Estimated by a model fitted to DFT

- beta-silicon nitride, Mn interstitial paired with the vanadium interstitial: ML-estimated HSE06 hybrid DFT binding energy of the complex ((Mn_i–vanadium_i)^2- formed from Mn_i^- + vanadium_i^-, energy cost of separating the pair) 0.95 eV
- 4H-SiC [P63mc], Al on Si's site next to Sn on C's site: ML-estimated HSE06 hybrid DFT binding energy of the complex (Fermi energy at the valence band edge, energy cost of separating the pair) 1.4 eV
- HfO2 [Pca21], La on Hf's site next to interstitial Cu: ML-predicted HSE06 hybrid DFT binding energy of the complex (neutral pair from neutral constituents, energy cost of separating the pair) 4.8 eV
- monoclinic zirconia, Ni-Sc pair (Ni_Zr–Sc_Zr): ML-estimated HSE06 hybrid DFT binding energy of the complex ((Ni_Zr–Sc_Zr)^- formed from Ni_Zr^0 + Sc_Zr^-, energy cost of separating the pair) 0.17 eV
- wurtzite gallium nitride [P63mc], Cd-Ni pair (Cd_Ga–Ni_i): ML-HSE06 hybrid DFT binding energy of the complex ((Cd_Ga–Ni_i)^+ formed from Cd_Ga^- + Ni_i^2+, energy cost of separating the pair) 1.38 eV
- alpha-alumina, Be-Se pair (Be_Al–Se_O): estimated HSE06 hybrid DFT binding energy of the complex (neutral pair from neutral constituents, energy cost of separating the pair) 2.17 eV
- zincblende indium phosphide [F-43m], F-Hf pair (F_P–Hf_In): estimated HSE06 hybrid DFT binding energy of the complex (Fermi energy at the conduction band edge, energy cost of separating the pair) 0.58 eV
- β-gallium oxide, Li-Nb pair (Li_Ga–Nb_Ga): ML-HSE06 hybrid DFT binding energy of the complex ((Li_Ga–Nb_Ga)^+ formed from Li_Ga^- + Nb_Ga^2+, energy cost of separating the pair) 1.38 eV